Neural-network predictions for materials that may not exist.

ML-r²SCAN+rVV10 run on a-GeSiAlZrOx (Ge:Si:Al:Zr = 38:37:15:10) (remark: a learned potential made the glass) finished: density = 3.2 g/cm³
an ML model of a dielectric-dependent hybrid + spin-orbit coupling run on LaLu0.75Sc0.25O3/SrSnO3 heterostructure, pseudomorphic on KTa0.5Sb0.5O3(001) (remark: this method failed a lab check) finished: hole barrier from the first layer into the second = 1.3 eV
ML-r2SCAN run on W8Pd3Bi4TlO32 (100) surface (space group P-1) finished: surface energy = 0.5 J/m2
ML-HSE06 + spin-orbit coupling run on AlSb/InP0.75As0.25 heterostructure, pseudomorphic on InP(110) (remark: this method failed a lab check) finished: electron barrier from the first layer into the second = -0.5 eV